compound, system, method, heat of solution with respect to the pure elemental solute [eV]
fcc Pt, Mo as a dilute alloying solute, ML-r2SCAN, -1.81
ω-Hf, Sb as a dilute alloying solute, ML-r2SCAN, -0.82